A fitted model's guesses for materials that may not exist:

MgZrN2 (space group Pnma) by ML-DFT-r2SCAN -> hole effective mass m_h* 0.7 m_e